* C7H7ClO4 (P-1): ML-r2SCAN+rVV10 shifted to the HSE06 gap refractive index at long wavelengths 1.73
* AgBr₂Cl (No. 8): ML-r2SCAN+rVV10 shifted to the HSE06 gap refractive index at long wavelengths 2.41
* C₄H₈Br₂NpO₃ (No. 15): ML-r2SCAN+rVV10 shifted to the HSE06 gap refractive index at long wavelengths 1.80
* NaPrS2 (Fd-3m): ML-r2SCAN+rVV10 shifted to the HSE06 gap refractive index at long wavelengths 2.26
* Cl₄₄Li₇MnTi₁₄ (No. 63): ML-r2SCAN+U+rVV10 shifted to the HSE06 gap refractive index at long wavelengths 1.90
* Al₂Ni₂O₆Sr (No. 201): ML-r2SCAN+U shifted to the HSE06 gap refractive index at long wavelengths 1.76
* NaCrO2(NO3) (Imm2): ML-r2SCAN+rVV10 shifted to the HSE06 gap refractive index at long wavelengths 1.88
* MgPbCu2O4 (Amm2): ML-r2SCAN shifted to the HSE06 gap refractive index at long wavelengths 2.33
* CuGa₅O₂₄P₆ (No. 146): ML-r2SCAN+U shifted to the HSE06 gap refractive index at long wavelengths 1.78
* NiO₄Sc₂ (No. 14): ML-r2SCAN+U shifted to the HSE06 gap refractive index at long wavelengths 2.05
* Al₃ClI₂MgO₁₂ (No. 64): ML-r2SCAN shifted to the HSE06 gap + SOC refractive index at long wavelengths 1.86
* As₅AtCa₈ (No. 82): ML-r2SCAN+rVV10 shifted to the HSE06 gap refractive index at long wavelengths 2.85
* CaYCuSeTe2 (Cmcm): ML-r2SCAN shifted to the HSE06 gap refractive index at long wavelengths 2.85
* AgSrPO4 (P-1): ML-r2SCAN shifted to the HSE06 gap refractive index at long wavelengths 1.75
* CuGa₄Lu₂O₁₀ (No. 14): ML-r2SCAN shifted to the HSE06 gap refractive index at long wavelengths 1.88
* C4N2S2ICl (Pnma): ML-r2SCAN+rVV10 shifted to the HSE06 gap refractive index at long wavelengths 2.14
* KLiO₅PrTa (No. 129): ML-r2SCAN shifted to the HSE06 gap refractive index at long wavelengths 1.86
* Na2SiCl6 (Fm-3m): ML-r2SCAN+rVV10 shifted to the HSE06 gap refractive index at long wavelengths 1.71
* Ba2Be2Zn2WN6 (P1): ML-r2SCAN shifted to the HSE06 gap refractive index at long wavelengths 2.39
* F₅K₃S₂U (No. 88): ML-r2SCAN shifted to the HSE06 gap refractive index at long wavelengths 1.76
* ClN₃Pa₂ (No. 12): ML-r2SCAN shifted to the HSE06 gap refractive index at long wavelengths 2.61
* La3N2F3 (C2/m): ML-r2SCAN shifted to the HSE06 gap refractive index at long wavelengths 2.13
* YMg2O2(PO4) (Cmcm): ML-r2SCAN shifted to the HSE06 gap refractive index at long wavelengths 1.68
* CdF₆Li₄ (No. 167): ML-r2SCAN shifted to the HSE06 gap refractive index at long wavelengths 1.434